crystal, symmetry, functional, G [GPa]
Fe3Li2Sr3Se3O4, #35, ML-r²SCAN, 39.0
Ir-Zn-Zr compound Ir4ZnZr3, #123, ML-r²SCAN, 70